Si1−xGex (x = 0.625)–ZnxCd1−xS (x = 0.375) heterointerface on GaP(001); ML-HSE06 + SOC (remark: this method failed a lab check); conduction band offset (second layer relative to the first layer): -0.29 eV
Hf2SeN2 (P1); ML-r²SCANh; static relative permittivity: 19.3
YBe13 (Fm-3c); ML-r2SCAN; bulk resistivity at room temperature: 12.2 μΩ cm
CsRb7F8 (Fm-3m); ML-r²SCAN+rVV10, without spin-orbit coupling, averaged at 300 K, over all directions; mean hole effective mass mh*: 3.4 m_0
SrBeZn4TeW2O14 (P31c), Cl substituting for O; ML-r²SCAN with HSE06 band edges (remark: further charges may be stable); E(+/0) - E_VBM: 3.26 eV
Cu3Ag (Cmcm), interchange of one Cu atom and one Ag atom, charge: 0; ML-r2SCAN; formation energy of a pair of neighbouring anti-site defects: 0.05 eV
NaBa4Ge3S10Cl (P63), temperature: 300; ML-r²SCAN+rVV10; direction-averaged phonon thermal conductivity of the isotopically pure crystal at 300 K from the Boltzmann transport equation with r2SCAN: 0.73 W/(m K)
crystalline NbZrN2 on amorphous Al2O3 with 7 O/nm² between them; ML-r2SCAN (remark: a learned potential made the glass); unrelaxed work of adhesion: 3.96 J/m²
ZnxMg1−xS (x = 0.875)–Al0.25Ga0.75As0.375P0.625 heterointerface on InP(001); ML-HSE06 + SOC (remark: this method failed a lab check); conduction band offset (second layer relative to the first layer): -0.10 eV
3C-Ag, Al in dilute solid solution; ML-r2SCAN; heat of solution ΔH_sol from the pure element: -0.16 eV
Pb2In3Cl7 (Cmc21); ML-r²SCAN and r²SCAN+rVV10; static relative permittivity: 29.1
CeSbS (P4/nmm), interchange of one Sb atom and one S atom, charge: 0; ML-r²SCAN+rVV10; formation energy of a pair of neighbouring anti-site defects: 2.74 eV
La20CuAs15P3 (P63/mcm), La vacancy hopping, path: the easiest; ML-r²SCAN+rVV10 on a learned potential's paths; diffusion energy barrier: 1.85 eV
Y3ReO8 (P21/c); ML-r2SCAN; elastic shear modulus: 65 GPa
Th2MgCuSn2Pt (Cmcm), (010) face; ML-RPBE; RPBE Ead(CO): -0.95 eV
MgTa3Ir2Os2 (Fm-3m), (110) face; ML-r²SCAN+rVV10; surface energy σ: 2.43 J/m²